formula & symmetry & method & result \\
\hline
MnSb2Te4 & Pnma & ML-r2SCAN and PBEsol+U & refractive index anisotropy (Δn) 1.011 \\
Pt2SnO6 & C2/m & ML-r2SCAN+rVV10 & hydrostatic bulk modulus 63 GPa \\